Machine-learning estimates, not calculations

We ran ML-HSE06 on Mg in place of one Ga atom next to a Be atom at an interstitial site in zinc-blende GaP in F-43m and found that its binding energy (positive if they attract) (Mg_Ga(-1) + Be_i(+2) → Mg_Ga–Be_i(+1)) is 1.12 eV. When the nearest-neighbour configuration of Si at a site normally held by C and one Cu atom in place of a host C atom in diamond is calculated with estimated HSE06, the binding energy for E_F pinned at the valence band's top is 1.52 eV. When the nearest-neighbour configuration of one Fe atom in an interstitial position and one C atom in place of a host Ga atom in wurtzite GaN in P63mc is calculated with ML-estimated HSE06, the binding energy (positive if they attract) (Fermi level at the valence band's top) is 0.53 eV. When the Be_Si-C_i complex in low quartz (SiO2) is calculated with ML-estimated HSE06, the neutral binding energy is 6.23 eV. We ran estimated HSE06 on a complex of Sb replacing an Al atom and Y in place of one Al atom in alpha-Al2O3 in R-3c and found that its binding energy associated with Sb_Al(-2) + Y_Al(0) → Sb_Al–Y_Al(-2) is 0.63 eV. We ran estimated HSE06 on Cd on W's site next to Ti on W's site in 2H-WS2 in P63/mmc and found that its fixed-charge binding energy for Cd_W(0) + Ti_W(-1) → Cd_W–Ti_W(-1) is 0.57 eV. We ran surrogate HSE06 on an interstitial H atom as a nearest neighbour of Ge substituting for B in BN in F-43m and found that its energy lowering upon pairing, Ge_B(+1) + H_i(-1) → Ge_B–H_i(0) is 1.75 eV. We ran estimated HSE06 on the C_Si substitutional defect in the first coordination shell of substitutional P on the N site in β-Si3N4 in P63/m and found that its binding energy, neutral complex from neutral partners is 2.04 eV. When a complex of K substituting for Zr and an extra, interstitial Na atom in monoclinic ZrO2 is calculated with ML-predicted HSE06, the charge-neutral pair binding energy is 4.7 eV. We ran ML-predicted HSE06 on N at an interstitial site and a single Ca atom replacing Ga side by side in cubic GaAs and found that its binding energy (positive if they attract) (Ca_Ga(-1) + N_i(+1) → Ca_Ga–N_i(0)) is 0.76 eV. We ran ML-HSE06 on an extra, interstitial O atom beside Ag substituting for Ga in β-Ga2O3 and found that its binding energy for Ag_Ga(0) + O_i(+1) → Ag_Ga–O_i(+1) is 0.85 eV. We ran ML-HSE06 on the nearest-neighbour configuration of a single Ge atom replacing La and one B atom in place of a host La atom in hexagonal La2O3 in P-3m1 and found that its fixed-charge binding energy (q = -1) is 0.67 eV. We ran ML-HSE06 on the nearest-neighbour configuration of one Li atom in place of a host Zn atom and P substituting for Zn in wurtzite ZnO and found that its binding energy of the pair in charge state +2 is 1.56 eV. We ran ML-HSE06 on the Cr_i-Cr_i complex in polar orthorhombic HfO2 in Pca21 and found that its binding energy of the complex formed via Cr_i(+1) + Cr_i(+2) → Cr_i–Cr_i(+3) is 0.12 eV. We ran surrogate HSE06 on a nearest-neighbor pair of a H_i interstitial and Te replacing a P atom in zinc-blende InP and found that its fixed-charge binding energy for Te_P(+1) + H_i(-1) → Te_P–H_i(0) is 0.65 eV. When interstitial Co immediately neighbouring the C-on-Hf substitution in hafnon, HfSiO4 is calculated with ML-HSE06, the association energy for C_Hf(-4) + Co_i(-1) → C_Hf–Co_i(-5) is 3.08 eV. When the O_Se-O_i complex in 2H-WSe2 is calculated with ML-predicted HSE06, the binding energy at E_F = mid-gap is 0.52 eV. When the Cl-on-C substitution in the first coordination shell of Cl on the Si sublattice in 3C-SiC in F-43m is calculated with estimated HSE06, the binding energy for all-neutral constituents is 3.13 eV. We ran ML-HSE06 on B on Sr's site next to N on O's site in tetragonal SrTiO3 in I4/mcm and found that its complex binding energy for total charge -2 is 0.28 eV. When the 1NN complex of one Ni atom in an interstitial position with the Y-on-Ca substitution in fluorite CaF2 is calculated with estimated HSE06, the binding energy of the pair in charge state 0 is 0.97 eV. We ran surrogate HSE06 on P substituting for Ce as a nearest neighbour of N at an interstitial site in cubic CeO2 and found that its binding energy for P_Ce(-1) + N_i(-1) → P_Ce–N_i(-2) is 1.28 eV. We ran ML-estimated HSE06 on an interstitial Fe atom and F at a site normally held by O on neighbouring sites in cubic Sc2O3 in Ia-3 and found that its binding energy (positive if they attract) (F_O(+1) + Fe_i(+1) → F_O–Fe_i(+2)) is -0.22 eV. We ran surrogate HSE06 on Sn on Ge's site next to interstitial Cl in α-quartz GeO2 and found that its binding energy (positive if they attract) (Fermi level at the conduction band's bottom) is 0.61 eV. We ran estimated HSE06 on Zn on Mo's site next to a vacancy of Mo in 2H-MoS2 in P63/mmc and found that its binding energy (positive if they attract) (Zn_Mo(0) + v_Mo(-1) → Zn_Mo–v_Mo(-1)) is 1.62 eV.